ML-r²SCAN+rVV10 gives ZrGe₂ (010) with a CaNb₂O₄ (100) overlayer (remark: this method failed a lab check) a work per unit area to separate the interface into two free surfaces of 1.72 J/m^2.
ML-r²SCAN+rVV10 predicts that B₆P (101̄1) with a WSi₂ (101) overlayer, fit 2 (remark: this method failed a lab check) has a work per unit area to separate the interface into two free surfaces of 3.33 J/m^2.
ML-r²SCAN+rVV10 gives P4/nmm SnO(001) on I-42d CuInS2(110), fit 2 (remark: this method failed a lab check) a work per unit area to separate the interface into two free surfaces of 0.47 J/m^2.
ML-r²SCAN+rVV10 gives CuGaSe₂ (101) with a CaSe (100) overlayer (remark: this method failed a lab check) a work per unit area to separate the interface into two free surfaces of 0.40 J/m^2.
ML-r²SCAN+rVV10 gives Cmcm Ca3VN3(001) on Im-3m V(100) (remark: this method failed a lab check) a work per unit area to separate the interface into two free surfaces of 2.68 J/m^2.
ML-r²SCAN+rVV10 predicts that AgGaTe₂ (101) with a KH (100) overlayer (remark: this method failed a lab check) has a work per unit area to separate the interface into two free surfaces of 0.41 J/m^2.
ML-r²SCAN+rVV10 gives KBr (100) with a cubic CdSe (100) overlayer (remark: this method failed a lab check) a work per unit area to separate the interface into two free surfaces of 0.37 J/m^2.
ML-r²SCAN+rVV10 predicts that PtSe₂ (0001) with a Ba₂ZnSb₂ (110) overlayer, fit 2 (remark: this method failed a lab check) has a work per unit area to separate the interface into two free surfaces of 0.54 J/m^2.